According to ML-r2SCAN, rhombohedral Mg2NBr in R-3m, rhombohedral has a refractive index of 2.13. At the ML-HSE06 level, tetragonal MgB2SnN4 in I-42m, tetragonal shows a refractive index of 2.25. According to ML-HSE06, of the electrons alone, at long wavelengths, rhombohedral Gd8S9Mo3O48 in R3, rhombohedral has a refractive index of 1.631. According to ML-HSE06, rhombohedral Er4Zr3InAgO14 in R-3m, rhombohedral has a refractive index of 2.03.